ML-r²SCAN+rVV10 gives MnCuAsI (C2/m, no. 12) an E_f of -0.30 eV per atom.

ML-HSE06 + spin-orbit coupling predicts that InAs0.375P0.625/Hg0.0625Zn0.9375Te on InAs(001) (remark: this method failed a lab check) has a valence band offset of InAs₀.₃₇₅P₀.₆₂₅ with respect to Hg₀.₀₆₂₅Zn₀.₉₃₇₅Te of -0.13 eV.

ML-r²SCAN with HSE06's shift predicts that Ga₀.₆₅Mg₀.₃₅O₀.₈₅₂N₀.₃₁₅ glass (remark: a learned potential made the glass; this method failed a lab check) has an estimated Tauc-plot optical bandgap of 2.98 eV.

ML-HSE06 hybrid DFT gives ordered Mg₀.₅Zn₀.₂₅Hg₀.₂₅S (P2/c, no. 13) a clamped-ion dielectric permittivity ε(∞) of 4.93.

ML-r²SCAN+rVV10 with HSE06 band edges gives a S antisite on the Sc site in ordered K₃Sc₃Sn₀.₅Ge₀.₅S₈ (Amm2, no. 38) (in the growth that favours it most) (remark: further charges may be stable) a defect formation energy at mid-gap of 1.74 eV.

ML-r²SCAN+U gives MnAsF6 (P-1) a m_e* of 0.90 m0.

ML-r2SCAN meta-GGA gives 78SiO₂-15.9Ta₂O₅-6.1Sc₂O₃ glass (mol%) (remark: a learned potential made the glass) a formation energy of -2.98 eV per atom.

ML-r2SCAN meta-GGA predicts that Ca₂Al₃ZnAg₃Sn (P4mm, no. 99) has an elastic shear modulus of 25.2 GPa.

ML-r²SCAN+rVV10 predicts that the Nb₂CS₂–ML WSi₂N₄ interface has a W_ad (unrelaxed) of 0.34 J m-2.

ML-r2SCAN meta-GGA gives CoCuZnGa (P4mm, no. 99) an elastic shear modulus of 59 GPa.

ML-HSE06 hybrid DFT gives Ca₂As₂O₅ (Immm, no. 71) an estimated band-gap energy of 2.83 eV.

ML-r2SCAN meta-GGA gives the (010) surface of Sr4Mn3O10 (Cmce) an ionization potential of 4.06 eV.